Learned estimates of DFT results for known or invented materials (not first-principles results):

When Pt and Zn on each other's sites in NbPt2Zn [I4/mmm] (charge: 0) is calculated with ML-r2SCAN, the defect formation energy E_form of a closely spaced antisite pair is 1.02 eV.
We ran ML-r2SCAN+rVV10 on Te and Si on each other's sites in SiGeTe4 [P2221] (charge: 0) and found that its defect formation energy E_form of a closely spaced antisite pair is 2.42 eV.
We ran ML-r2SCAN on Rh/Mn site exchange in Mn2RhMg [#44] (charge: 0) and found that its defect formation energy E_form of a closely spaced antisite pair is 0.48 eV.
When Ba and Ti on each other's sites in BaTiO3 [R3m] (charge: 0) is calculated with ML-r2SCAN, the defect formation energy E_form of a closely spaced antisite pair is 6.71 eV.
We ran ML-r2SCAN on Zn and Au on each other's sites in Au3Zn [Pm-3m] (charge: 0) and found that its defect formation energy E_form of a closely spaced antisite pair is 0.25 eV.
When Rh/Sc site exchange in Sc8Fe2Rh [#12] (charge: 0) is calculated with ML-r2SCAN, the defect formation energy E_form of a closely spaced antisite pair is 1.92 eV.
When Pd and Se on each other's sites in PdSe2 [C2/c] (charge: 0) is calculated with ML-r2SCAN, the defect formation energy E_form of a closely spaced antisite pair is 2.13 eV.
We ran ML-r2SCAN on Au/Mg site exchange in MgAu [#221] (charge: 0) and found that its defect formation energy E_form of a closely spaced antisite pair is 1.40 eV.
When Al/Ag site exchange in AgAl2 [#140] (charge: 0) is calculated with ML-r2SCAN, the defect formation energy E_form of a closely spaced antisite pair is 0.54 eV.
When S/Bi site exchange in Bi3PS2 [#15] (charge: 0) is calculated with ML-r2SCAN, the defect formation energy E_form of a closely spaced antisite pair is 1.13 eV.
When Si and Y on each other's sites in Y4SiSe3 [I4/mmm] (charge: 0) is calculated with ML-r2SCAN, the defect formation energy E_form of a closely spaced antisite pair is 8.83 eV.
When Pd/Sb site exchange in Mg8Sb17Pd13 [#166] (charge: 0) is calculated with ML-r2SCAN+rVV10, the defect formation energy E_form of a closely spaced antisite pair is 1.70 eV.
We ran ML-r2SCAN on Zn/Rh site exchange in W2ZnRh5 [#139] (charge: 0) and found that its defect formation energy E_form of a closely spaced antisite pair is 0.60 eV.
We ran ML-r2SCAN+rVV10 on Ge/Te site exchange in TeGeS3 [#12] (charge: 0) and found that its defect formation energy E_form of a closely spaced antisite pair is 1.14 eV.
We ran ML-r2SCAN on Mo/W site exchange in WMoO6 [#38] (charge: 0) and found that its defect formation energy E_form of a closely spaced antisite pair is -0.05 eV.
We ran ML-r2SCAN on B/V site exchange in VB2 (vanadium diboride) [#191] (charge: 0) and found that its defect formation energy E_form of a closely spaced antisite pair is 8.54 eV.